Machine-learning estimates, not calculations

surrogate r2SCAN+rVV10 gives tetragonal Nb$_3$Si$_2$(110)/tetragonal Ir$_3$Si(101) a work of interfacial separation of 5.2 J/m^2.
surrogate r2SCAN+rVV10 predicts that cubic CdSe(110)/rock-salt NaI(110) has a work of interfacial separation of 0.5 J/m^2.
surrogate r2SCAN+rVV10 predicts that orthorhombic PtGe(001)/hexagonal MoN(10$\bar{1}$1) has a work of interfacial separation of 2.7 J/m^2.
surrogate r2SCAN+rVV10 gives orthorhombic ZrSi(010)/L10 NbIr(100) a work of interfacial separation of 4.3 J/m^2.
surrogate r2SCAN+rVV10 predicts that marcasite-type NiSb$_2$(101)/cubic LaTe(100) has a work of interfacial separation of 1.4 J/m^2.
surrogate r2SCAN+rVV10 gives hexagonal NbSi$_2$(10$\bar{1}$0)/cubic SrF$_2$(110) (remark: this method failed a lab check: work of separation) a work of interfacial separation of 0.9 J/m^2.
surrogate r2SCAN+rVV10 predicts that the Rh(001)–SnO$_2$(101) (rutile type) interface (remark: this method failed a lab check: a work of adhesion's change between two substrates) has a work of separation (WoS) of 2.4 J/m^2.
surrogate r2SCAN+rVV10 gives rock-salt KH(110)/zinc-blende BeTe(110) a work of interfacial separation of 1.1 J/m^2.